formula, symmetry, system, method, remark, (1+/0) thermodynamic transition level above the valence band edge [eV]
CaZrN2, R-3m, P on N's site, ML-HSE06, further charges may be stable, 0.28
InYN2, Pmc21, N vacancy, ML-DD-RSH-CAM, further charges may be stable, 2.17
AgAuO2, P21/c, interstitial Au, ML-HSE06, further charges may be stable, 1.77
CuAlO2, P63/mmc, Cl on O's site, ML-HSE06, further charges may be stable, 3.08
YScSe3, Pnma, Y vacancy, ML-HSE06, further charges may be stable, 0.28
Ca3SnO, Pm-3m, Tm at the Ca position, ML-r2SCAN with HSE06 band edges, further charges may be stable; 4f levels left out, 0.30
K3SbSe4, R3c, Se-on-Sb antisite defect, ML-r2SCAN+rVV10 with HSE06 band edges, further charges may be stable, 0.99
cubic ZrW2O8, P213, Nb at the Zr position, ML-r2SCAN with HSE06 band edges, further charges may be stable, 3.74